* Ti2Zn7Si2N10 in P21/c: ML-r²SCAN, without spin-orbit coupling, over all directions electron effective mass 1.25 m_e
* Ca3ZnGe5O14 in P321: ML-DFT-r2SCAN electron effective mass 0.40 m_e
* Cd3SnTe5 in P1: ML-r²SCAN+rVV10 electron effective mass 0.219 m_e
* Rb2Tb2Mo2S7 in #5: ML-r²SCAN, without spin-orbit coupling, over all directions electron effective mass 1.71 m_e
* AgScSe2 in R-3m: ML-DFT-r2SCAN electron effective mass 0.82 m_e
* Sr5SiSb2 in Pnma: ML-r²SCAN+rVV10 electron effective mass 0.66 m_e
* SrCF in #12: ML-DFT-r2SCAN electron effective mass 0.98 m_e
* Sr3MgTcO6 in #167: ML-DFT-r2SCAN electron effective mass 8.7 m_e
* K2CaMnMoBr8 in P1: ML-r²SCAN+U+rVV10 electron effective mass 7.9 m_e
* CaNiTi2O6 in P42/nmc: ML-r²SCAN+U electron effective mass 0.96 m_e
* C13H12Cl2N2OZn in P-1: ML-r²SCAN+rVV10 electron effective mass 7.1 m_e
* PbBiS3Cl in #12: ML-r²SCAN+rVV10 electron effective mass 0.41 m_e
* rubidium gadolinium bis(molybdate) in #164: ML-DFT-r2SCAN electron effective mass 1.65 m_e
* NH4LuCl4 in C2/c: ML-r²SCAN+rVV10 electron effective mass 2.31 m_e
* Dy2Hf2O7 pyrochlore: ML-DFT-r2SCAN electron effective mass 0.61 m_e
* Ba4CuSi2O10 in #1: ML-DFT-r2SCAN electron effective mass 13.9 m_e
* CeTiO3Br in #12: ML-r²SCAN+U electron effective mass 6.7 m_e
* U2SO3F4 in P21/c: ML-DFT-r2SCAN electron effective mass 28 m_e
* LiNi2O(PO4) in #109: ML-r²SCAN+U electron effective mass 7.5 m_e
* B7H4NaBrO3 in #14: ML-r²SCAN+rVV10 electron effective mass 2.10 m_e
* Rb2Na3NdAuBr13 in #173: ML-r²SCAN+rVV10 electron effective mass 3.4 m_e
* ScH2Cl2 in #12: ML-r²SCAN+U+rVV10 electron effective mass 3.2 m_e
* disulfur dibromide in #41: ML-r²SCAN+rVV10 electron effective mass 1.89 m_e
* CuC4TeH3I in #2: ML-r²SCAN+rVV10 electron effective mass 1.72 m_e
* K4TlPr3O8 in #166: ML-DFT-r2SCAN electron effective mass 0.53 m_e
* Cs2ReBrI5 in I4mm: ML-r²SCAN+rVV10 electron effective mass 1.81 m_e
* Cs2AsP2 in Fmmm: ML-r²SCAN+rVV10 electron effective mass 0.82 m_e
* GaBi5Se8 in #12: ML-DFT-r2SCAN electron effective mass 0.267 m_e
* MgFeCl5 in #15: ML-r²SCAN+U+rVV10 electron effective mass 25.8 m_e
* Sn2Zr3O8 in #12: ML-r²SCAN+rVV10 electron effective mass 1.07 m_e
* BaThNb2O8 in #82: ML-DFT-r2SCAN electron effective mass 3.5 m_e
* Sr8MgSi4Se7S10 in #2: ML-r²SCAN+rVV10 electron effective mass 1.13 m_e